# Predictions of a model fitted to DFT for materials that may not exist

NaLi2PSe4 in I-42m was studied in ML-r²SCAN+rVV10, where its highest LO phonon frequency at Γ equals 456 cm^-1.
Sc6Sb3P2S in C2/m was studied in ML-r2SCAN, where its elastic tensor component C66 equals 48.3 GPa.
rhombohedral Ca₂Ru₃Si in R3̄m was studied in ML-r2SCAN, where its reflectance at the dip minimum equals 56.4 %.
monoclinic KTl₂Br₈ in C2/m was studied in ML-r2SCAN, where its predicted SOC-corrected band gap equals 1.17 eV.
Within ML-r²SCAN+rVV10, tetragonal GaAl₂As₃ in I4̄m2 (at 300 K) is found to have a median heat-carrier speed of 2.80 km/s.
Within ML-r²SCAN+rVV10, orthorhombic MnThS₃ in Cmcm (at 300 K) is found to have a c-axis phonon thermal conductivity kph of 1.83 W/mK.
monoclinic AlHf₅S₈ in C2/m was studied in ML-r2SCAN, where its reflectance at the dip minimum equals 19.3 %.
KSnVCl6 in P312 was studied in ML-r²SCAN+U+rVV10, where its predicted direct band gap equals 0.60 eV.